Estimates, from a fitted model

# ML-estimated band gap [eV]; ML-estimated optical dielectric constant
TiBa₂Se₂Te₂ is 0.57, 7.8
Pr₂Be₁.₉₈Zn₀.₀₂GeO₇ is 5.38, 3.51
Na₁.₉Cu₀.₁CdSnS₄ is 2.40, 4.26
LaO₉Cl₃ is 7.14, 2.81
Na₁.₇Ag₀.₃Ge₂Se₅ is 2.13, 5.7
Y₁.₂Zr₂La₀.₈O₇ is 4.96, 4.25
LiP₀.₆Ta₂.₄Bi₄O₁₂ is 3.50, 5.2
K₇Sn₅Te₁₅ is 1.02, 6.8
Cu₂.₁Zn₁.₀₄Ge₀.₅₀₃₅Sn₀.₀₂₆₅Si₀.₄₃Se₄ is 1.57, 8.1
Hg2ClN is 2.21, 5.2
GdCsGeS₄ is 3.49, 4.89
Gd₄TiSe₄S₄ is 0.55, 9.5
SbIn₆Se₅Cl is 1.17, 8.8
K₀.₂Rb₃.₈Ge₃B₆O₁₇ is 5.39, 2.59
RbBe3BiS5 is 2.10, 5.7
In₀.₂Ga₁.₈HgSe₄ (I4̄) is 1.89, 7.4
ZnCd₀.₉₇Mg₀.₀₃S₂ is 2.92, 5.1
LiBiSO (P4/nmm) is 1.38, 7.8
Zn0.92Mn0.08O is 3.31, 3.81
Pr3Ni2Sb3O14 is 3.02, 4.08
La0.67Y0.33H3 is 2.13, 8.1
Cs₂Co₀.₈Mn₀.₂Te₂ is 1.76, 4.54
Mg₀.₉₄Mn₀.₀₆F₂ is 9.39, 1.84
Sr3BiO is 0.92, 8.2
Ga₄Sn₀.₃Ge₀.₇S₇ (Pc) is 3.04, 5.6
FeCs₂Te₂ is 1.65, 4.63
O₄Te₄TiY₄ is 0.22, 8.5
Zn₀.₉₅Hg₀.₀₅Se is 2.28, 6.2
BaLa₀.₂B₀.₈CrO₄ is 2.91, 3.78
Ag₃Sb₀.₂As₀.₈S₃ is 2.02, 7.4
LiIn₀.₆Sc₀.₄F₄ is 7.78, 2.15
GaAs₀.₈₄Sb₀.₁₆ is 1.01, 11.8